Estimates for ideal, clean interfaces

[ML-estimated r2SCAN+rVV10] Re(0001) bonded to Si-terminated CoSi(111) (remark: this method has passed no lab check, and failed one on pairs that react): work of separation (WoS) = 4.3 J/m^2
[ML-estimated r2SCAN+rVV10] monoclinic TaAs2(10-1)/cubic YbPd(110) interface: work of interfacial separation = 1.9 J/m^2
[ML-estimated r2SCAN+rVV10] cubic Fe3Al(100)/hexagonal CuI(10-10) interface (remark: this method failed a lab check: work of separation): work of interfacial separation = 1.9 J/m^2
[ML-estimated r2SCAN+rVV10] hexagonal Ti2GaN(10-10)/trigonal TiS2(0001) interface (remark: this method failed a lab check: work of separation): work of interfacial separation = 1.3 J/m^2
[ML-estimated r2SCAN+rVV10] cubic Ac(111)/orthorhombic Pd3S(111) interface: work of interfacial separation = 3.5 J/m^2
[ML-estimated r2SCAN+rVV10] Ni(001) bonded to OsO2(101) (remark: this method has passed no lab check, and failed one on pairs that react): work of separation (WoS) = 3.1 J/m^2
[ML-estimated r2SCAN+rVV10] rhombohedral AlF3(0001)/trigonal ZrS2(0001) interface: work of interfacial separation = 0.1 J/m^2
[ML-estimated r2SCAN+rVV10] cubic Fe(111)/cubic Al(110) interface: work of interfacial separation = 4.1 J/m^2